Calculated results with some random noise added

Crystal; Space group; System; Functional; Remark; Result
4H-SiC; -; B on Si's site next to Ga on Si's site; approximate HSE06; -; stabilization energy of the pair in B_Si(0) + Ga_Si(0) → B_Si–Ga_Si(0) 0.57 eV
silicon; -; first-neighbour pair formed by an interstitial C atom and C substituting for Si; approximate HSE06; at or just beyond a band edge in HSE06; thermodynamic charge transition level (+1/0) from the valence band 0.24 eV
monoclinic HfO2; -; F at an O site next to substitutional Mg on the Hf sublattice; approximate HSE06; "the host may rearrange around F_O–Mg_Hf(+1); the host may rearrange around Mg_Hf(+2)"; binding energy (Fermi level at the host's own trapped hole's level) 0.11 eV
rutile GeO2; P42/mnm; interstitial H beside Sb replacing a Ge atom; approximate HSE06; -; neutral-state association energy -0.58 eV